Estimates, from a fitted model

ML-estimated polycrystalline shear modulus [GPa]:
ZnC2 (zinc acetylide): 29
CsNa5Te3: 9
Cu2In0.04Ge0.96Se3: 22
CaMg(GeO3)2: 62
orthorhombic NdBaSi2 (Cmcm, #63): 34
Fe9.8784Sb0.4116Ni2.66: 60
PbBr1.94F0.06: 7.8
Mg3Sb1.4925Bi0.4826Al0.0149Te0.01: 15
Os0.96Bi0.04: 230
Pt0.9Rh0.1: 70
Tm5Te6: 29
Nb2Cr2W7: 120
Ti2P3: 80
cubic La1.35Hf0.65C2.566 (I-43d, #220): 58
Ga0.4Bi1.6O3: 35
Al2Zn3Si3O12: 90